Crystal; Space group; System; Functional; Remark; Result
CeSbTe3; R3m; Sb_Ce defect, growth conditions giving the lowest defect formation energy; ML-r2SCAN+rVV10 with HSE06 band edges; further charges may be stable; formation energy with the Fermi level at midgap 0.28 eV
barium disilicate; Pnma; As_Si defect, growth conditions giving the lowest defect formation energy; ML-r2SCAN with HSE06 band edges; further charges may be stable; formation energy with the Fermi level at midgap 1.43 eV
alumotantite (aluminum tantalate); -; H_i defect; an ML model of the study of a defect (r2SCAN, against HSE06's band edges); further charges may be stable; defect formation energy at mid-gap under the most favorable growth conditions 0.14 eV
LaP3Si; P2_1/c; Ga_P defect, growth conditions giving the lowest defect formation energy; ML-r2SCAN with HSE06 band edges; further charges may be stable; formation energy with the Fermi level at midgap 1.46 eV
RbS3Y; P2_1/m; S_i defect, growth conditions giving the lowest defect formation energy; ML-r2SCAN+rVV10 with HSE06 band edges; further charges may be stable; formation energy with the Fermi level at midgap 0.75 eV
C4H4Li2O6; C2; Li vacancy, in the growth that favours it most; ML-r2SCAN with HSE06 band edges; further charges may be stable; formation energy with the Fermi level at midgap 0.31 eV
thulium pyrogermanate; Fd-3m; Ge_i defect, growth conditions giving the lowest defect formation energy; ML-r2SCAN with HSE06 band edges; further charges may be stable; formation energy with the Fermi level at midgap 4.73 eV
CuS2Y; Pnma; Cl_S defect, growth conditions giving the lowest defect formation energy; ML-r2SCAN with HSE06 band edges; further charges may be stable; formation energy with the Fermi level at midgap 0.85 eV
yttrium(III) telluride; C2/m; Y_i defect, growth conditions giving the lowest defect formation energy; ML-r2SCAN with HSE06 band edges; further charges may be stable; formation energy with the Fermi level at midgap -0.98 eV
KPHSe3; C2/m; Se vacancy, in the growth that favours it most; ML-r2SCAN+rVV10 with HSE06 band edges; further charges may be stable; formation energy with the Fermi level at midgap 0.57 eV
CuK3Te2; R-3c; Mn_Cu defect; an ML model of the study of a defect (r2SCAN, against HSE06's band edges); further charges may be stable; defect formation energy at mid-gap under the most favorable growth conditions 0.87 eV
K2Sc2Se6U; C2/m; v_Sc defect, growth conditions giving the lowest defect formation energy; ML-r2SCAN with HSE06 band edges; further charges may be stable; formation energy with the Fermi level at midgap 1.38 eV
As3Ge2Si; C2/m; Sn_As defect, growth conditions giving the lowest defect formation energy; ML-r2SCAN+rVV10 with HSE06 band edges; further charges may be stable; formation energy with the Fermi level at midgap 0.71 eV
Be3Al2Ge3As8; P-4; V on Ge's site; an ML model of the study of a defect (r2SCAN, against HSE06's band edges); further charges may be stable; defect formation energy at mid-gap under the most favorable growth conditions 1.28 eV
BaLu2O4; Pnma; F_O defect, growth conditions giving the lowest defect formation energy; ML-r2SCAN with HSE06 band edges; further charges may be stable; formation energy with the Fermi level at midgap -0.95 eV
GeMg6O8; Fm-3m; Li_Mg defect, growth conditions giving the lowest defect formation energy; ML-r2SCAN with HSE06 band edges; further charges may be stable; formation energy with the Fermi level at midgap 0.05 eV
barytocalcite barium calcium carbonate; -; Li_Ca defect, growth conditions giving the lowest defect formation energy; ML-r2SCAN with HSE06 band edges; further charges may be stable; formation energy with the Fermi level at midgap -0.76 eV
As3Ga2In; Cc; Mg_In defect, growth conditions giving the lowest defect formation energy; ML-r2SCAN+rVV10 with HSE06 band edges; further charges may be stable; formation energy with the Fermi level at midgap 0.35 eV
CoMnSi3; Pbcn; Nd_Mn defect, growth conditions giving the lowest defect formation energy; ML-r2SCAN with HSE06 band edges; further charges may be stable; formation energy with the Fermi level at midgap 5.57 eV
SrHgMgP2; Cmc21; Sr on Hg's site, in the growth that favours it most; ML-r2SCAN with HSE06 band edges; further charges may be stable; formation energy with the Fermi level at midgap 1.36 eV
CaGe2MgO6; C2/c; Al_i defect, growth conditions giving the lowest defect formation energy; ML-r2SCAN with HSE06 band edges; further charges may be stable; formation energy with the Fermi level at midgap 1.89 eV
BaCF2O3Zn; P6_3/m; S_F defect, growth conditions giving the lowest defect formation energy; ML-r2SCAN with HSE06 band edges; further charges may be stable; formation energy with the Fermi level at midgap 2.53 eV
CaIn2P2; P6_3/mmc; v_P defect, growth conditions giving the lowest defect formation energy; ML-r2SCAN with HSE06 band edges; further charges may be stable; formation energy with the Fermi level at midgap 1.61 eV
HgMgSeTe; R3m; Co_Mg defect, growth conditions giving the lowest defect formation energy; ML-r2SCAN+rVV10 with HSE06 band edges; further charges may be stable; formation energy with the Fermi level at midgap 0.48 eV
In3AlAs4; P-43m; In vacancy, in the growth that favours it most; ML-r2SCAN+rVV10 with HSE06 band edges; further charges may be stable; formation energy with the Fermi level at midgap 2.74 eV
orthorhombic La2O5Ti; -; Ga_La defect, growth conditions giving the lowest defect formation energy; ML-r2SCAN with HSE06 band edges; further charges may be stable; formation energy with the Fermi level at midgap 2.13 eV
indium oxide; Ia-3; Fe_i defect; an ML model of the study of a defect (r2SCAN, against HSE06's band edges); further charges may be stable; defect formation energy at mid-gap under the most favorable growth conditions -0.45 eV
Ag2CdSeSiTe3; Cm; H_i defect; an ML model of the study of a defect (r2SCAN+rVV10, against HSE06's band edges); further charges may be stable; defect formation energy at mid-gap under the most favorable growth conditions 1.57 eV
Hf3O3N2; Cmcm; S on N's site; an ML model of the study of a defect (r2SCAN, against HSE06's band edges); further charges may be stable; defect formation energy at mid-gap under the most favorable growth conditions 1.86 eV
AgAsCa; P6_3/mmc; Ag_i defect, growth conditions giving the lowest defect formation energy; ML-r2SCAN with HSE06 band edges; further charges may be stable; formation energy with the Fermi level at midgap 2.14 eV
H24Ir5Li3Mn3Sc2; F-43m; Li_i defect, growth conditions giving the lowest defect formation energy; ML-r2SCAN+rVV10 with HSE06 band edges; further charges may be stable; formation energy with the Fermi level at midgap 1.12 eV
CaNa2O2; I4/mmm; v_O defect, growth conditions giving the lowest defect formation energy; ML-r2SCAN with HSE06 band edges; further charges may be stable; formation energy with the Fermi level at midgap -0.05 eV